Estimates, from a fitted model

For each compound: ML-estimated static dielectric constant; ML-estimated bulk modulus [GPa]; ML-estimated highest optical phonon frequency [cm⁻¹]; ML-estimated band gap [electron volts]
Ba$_{0.5}$K$_{0.5}$O$_2$ 9.9, 39, 973, 3.32
RbCuSbO$_4$ (Cmc2$_1$) 8.9, 66, 797, 2.34
Na$_2$SrI$_4$ 6.9, 16, 157, 5.00
Ta2As4O15 12.1, 58, 1052, 4.42
Na$_2$CaZrC$_2$O$_6$ 9.6, 65, 1321, 4.73
Mn3Ni2O8 11.2, 170, 694, 1.50
FeRh$_2$O$_4$ (Fd$\bar{3}$m) 12.4, 190, 626, 1.71
YbPO$_3$ 10.1, 110, 941, 2.68
YTiTaSe$_6$ (Pbcn) 31.3, 46, 287, 0.29
PbZr$_{0.1}$Ti$_{0.9}$O$_3$ 117, 75, 771, 3.71
Li2TiCuO4 16.0, 110, 746, 2.18
Ca2YPMo2O12 (I41/a) 11.5, 100, 1006, 4.02
Na$_2$Si$_2$RuO$_7$ 7.7, 73, 1045, 2.15
Yb$_2$SiO$_5$ (C2/c) 11.5, 130, 977, 4.46
Nd$_2$MgPdO$_6$ 17.1, 160, 663, 1.99
Ba$_2$Zn$_{0.8}$Mn$_{0.2}$Ge$_2$O$_7$ 9.1, 90, 860, 3.73
Y$_{0.98}$Eu$_{0.02}$OBr 12.5, 42, 529, 5.61
YTiNbO$_6$ (Pbcn) 24.9, 140, 860, 3.61
LuScO3 24.1, 180, 668, 5.90
Sr$_2$TiSi$_2$S$_8$ 16.0, 41, 610, 2.18
SCl$_6$ 4.46, 7.7, 663, 3.35
Ca$_3$MgNb$_2$O$_9$ 26.6, 140, 819, 3.99
Ca$_4$Sb$_2$O$_9$ 11.6, 130, 713, 4.47
Ba2GdTaO6 38.5, 150, 774, 4.61